Estimates for ideal, clean interfaces

## I4_1/amd Mo2N(001)/Fm-3m TaC(100) stack
ML-estimated r2SCAN+rVV10 results
work of separation: 4.57 J/m²

## C40-type TaSi2(10−11)/W(110) interface
ML-estimated r2SCAN+rVV10 results
remark: this method has passed no lab check, and failed one on pairs that react
work of separation: 4.53 J/m²

## R-3m PtCoO2(01-12)/Pnma IrGe(001) stack
ML-estimated r2SCAN+rVV10 results
work of separation: 1.86 J/m²

## P-3m1 CaMg2N2(0001)/P4/n SrBr2(100) stack
ML-estimated r2SCAN+rVV10 results
work of separation: 0.49 J/m²

## Pm-3m HfRu(110) on Fm-3m ZrB12(110)
ML-estimated r2SCAN+rVV10 results
work of separation: 4.42 J/m²

## 6H SiC(0001)B/P6_3mc AlN(0001)A stack
ML-estimated r2SCAN+rVV10 results
work of separation: 7.12 J/m²

## F-43m CuI(111)A/Pnma ThS2(001) stack
ML-estimated r2SCAN+rVV10 results
work of separation: 0.73 J/m²

## P-3m1 PdTe2(0001)/P2_13 PtAl(100) stack
ML-estimated r2SCAN+rVV10 results
work of separation: 1.37 J/m²

## P6/mmm AlB2(10-11)/P6_3/mmc Co(10-11) stack
ML-estimated r2SCAN+rVV10 results
work of separation: 3.91 J/m²

## V-terminated A15-type V3Si(111)/Ag(001) interface
ML-estimated r2SCAN+rVV10 results
remark: this method has passed no lab check, and failed one on pairs that react
work of separation: 2.66 J/m²

## Cmcm ZrSi(111)/I-42d CuInS2(101) stack
ML-estimated r2SCAN+rVV10 results
remark: this method failed a lab check: work of separation
work of separation: 1.26 J/m²

## Fm-3m La(100) on P63mc GaN(11-20)
ML-estimated r2SCAN+rVV10 results
remark: this method failed a lab check: work of separation
work of separation: 2.92 J/m²

## Fm-3m Ar(110)/F-43m GaSb(110) stack
ML-estimated r2SCAN+rVV10 results
work of separation: 0.13 J/m²

## Pnma ZrPtGe(001)/C2/m CuAl(10-1) stack
ML-estimated r2SCAN+rVV10 results
work of separation: 3.49 J/m²

## P-3m1 Ag2F(10-10) on Fm-3m Co2MnSn(100)
ML-estimated r2SCAN+rVV10 results
work of separation: 2.61 J/m²

## Pm-3m HoTl(100)/Fm-3m Pt(111) stack
ML-estimated r2SCAN+rVV10 results
work of separation: 4.91 J/m²

## I-42m V3S(110)/Pm-3m Sc3InN(100) stack
ML-estimated r2SCAN+rVV10 results
work of separation: 3.39 J/m²

## C2/m NbAs2(10-1)/Cmcm Nb2B3(111) stack
ML-estimated r2SCAN+rVV10 results
work of separation: 2.17 J/m²

## P6_3/mmc Ti2AlC(0001)/R-3 Mo3Te4(10-11) stack
ML-estimated r2SCAN+rVV10 results
work of separation: 2.64 J/m²

## P6_3/mmc Co(0001)/F-43m ZnTe(111)A stack
ML-estimated r2SCAN+rVV10 results
remark: this method failed a lab check: work of separation
work of separation: 1.49 J/m²

## Cmcm HfGe2(021)/P6_3/mmc BN(0001) stack
ML-estimated r2SCAN+rVV10 results
remark: this method failed a lab check: work of separation
work of separation: 0.42 J/m²

## BaO-terminated cubic perovskite-type BaSnO3(001)/K(110) interface
ML-estimated r2SCAN+rVV10 results
remark: this method failed a lab check: a work of adhesion's change between two substrates
work of separation: 0.52 J/m²

## Pnma Ni2Si(001)/P6_3/mmc Ru(0001) stack
ML-estimated r2SCAN+rVV10 results
work of separation: 4.58 J/m²

## P6_3/mmc ScTe(10-10)/I4/mcm Fe2B(101) stack
ML-estimated r2SCAN+rVV10 results
work of separation: 1.22 J/m²